A fitted model's guesses.

ML-r2SCAN meta-GGA run on triclinic La₈Nb₆WSiO₃₂ in P1, #1, (100) facet finished: surface formation energy = 0.87 J m⁻²
ML-HSE06 hybrid DFT run on rhombohedral K₂Hf₃OF₁₂ in R-3m, #166, (0001) facet, from the bulk band edges finished: VBM depth below vacuum = 8.60 eV
an ML model of a dielectric-dependent hybrid+SOC run on BaHfₓTi₁₋ₓO₃ (x = 0.5)/KNbO₃ interface on a (001) SrZr₀.₅Hf₀.₅O₃ substrate (remark: this method failed a lab check) finished: conduction band discontinuity ΔEc (positive if higher in KNbO₃) = -1.16 eV
ML-PBEsol+SOC run on cubic Cu₂Bi in Fd-3m, #227 finished: intrinsic resistivity at 300 K = 20.4 μΩ-cm
ML-r2SCAN meta-GGA run on ScSi3N5 in I4/m, neutral N vacancy, N-rich finished: E_f = 4.21 eV
ML-HSE06 hybrid DFT run on MgV2F12 in P-1 finished: ε∞ = 2.39
ML-r2SCAN+rVV10 with HSE06 band edges run on film of orthorhombic Co₂Si(101) on monoclinic ScAl₃N₄(010) [wurtzite (11-20)] (remark: this method failed a lab check) finished: Ec − EF at the interface = 2.41 eV
ML-r2SCAN meta-GGA run on cubic Co₃Al₇ in Im-3m, #229 finished: ωp = 3.29 eV